Surrogate-model predictions

crystal & system & theory & remark & E(0/-1) − E_VBM [eV] \\
\hline
zinc-blende BN & P occupying one B site adjacent to one Ga atom in place of a host B atom & ML-estimated HSE06 & shallow levels aren't counted & 5.43 \\